README: all listed values are machine-learned estimates of what the stated method would give and should not be cited as calculations or measurements. Some random noise has been added.

Checked the ML-predicted DFT-r2SCAN segregation energy for one N atom in place of a host Si atom at the plane of contact between Gd<sub>3</sub>Si<sub>5</sub> and Si(110) (remark: an idealized interface) and got -3.4 eV.
At the ML-predicted DFT-HSE06 level, the pair binding energy (isolated defects minus complex) for neutral pair from neutral constituents for Ca on In's site next to Nb on In's site in bixbyite In2O3 (Ia-3) is about 3.26 eV.
The predicted bulk-to-interface transfer energy (dopant energy at the best interface site minus that in the semiconductor) for Sn substituting for Ge at the Ag (fcc)/Ge(001) interface (remark: an idealized interface), using ML-predicted DFT-r2SCAN, is -0.6 eV.
For the binding energy Eb (neutral defects, isolated defects minus complex) for As on O's site next to As on O's site in α-quartz SiO2 (P3221), the ML-predicted DFT-HSE06 value is about 1.6 eV.
ML-predicted r2SCAN+rVV10 | the Nb(110)-on-Ta-terminated Ta<sub>2</sub>B(001) interface carrying B at 1/3 monolayer coverage (remark: this method has passed no lab check, and failed one on pairs that react) | relaxed work of separation (cost per unit area of detaching the film, with the impurity on the more favourable face) | 5.2 J/m²
The ML-predicted DFT-r2SCAN data give the best-site segregation energy for an interstitial B atom at the interface that Si(001) forms with Y<sub>5</sub>Ge<sub>3</sub> (Mn5Si3 type) (remark: an idealized interface) as -3.74 eV.
For a defect pair of a carbon dopant on an arsenic site and interstitial niobium (C$_{As}$–Nb$_{i}$) in zinc-blende gallium(III) arsenide, the ML-predicted DFT-HSE06 binding energy (neutral defects, > 0 is attractive) is 1.6 eV.
According to ML-predicted DFT-HSE06, the stepwise interstitial binding energy for the complex formed when the S interstitial joins a vacancy whose nearest neighbours include three Sn in diamond-cubic germanium (remark: all defects neutral) equals 2.4 eV.
Checked the ML-predicted DFT-r2SCAN interface segregation energy for an interstitial B atom at the boundary between Si<sub>3</sub>Ge(001) and a film of Al<sub>2</sub>O<sub>3</sub> (remark: an idealized interface; a learned potential made the glass) and got -1.4 eV.
Modelling the bromine–copper complex (Br(O)–Cu(i)) in C-type Sc2O3 with ML-predicted DFT-HSE06, one finds that the E_b (energy released on pairing) for neutral pair from neutral constituents is about -0.56 eV.
The ML-predicted DFT-r2SCAN energy of segregation (dopant at the optimal interface site minus dopant in the semiconductor) for the S interstitial at the interface of WSi<sub>2</sub> (MoSi2 type) on Si(001) (remark: an idealized interface) is -2.61 eV.
